Approximate values from a learned model (not simulated directly):

[ML-r2SCAN and r2SCAN+rVV10] C14H18BrClN2 in No. 2: static dielectric constant = 4.0
[ML-r2SCAN and r2SCAN+rVV10] Nd3Te2SCl3 in No. 129: static dielectric constant = 17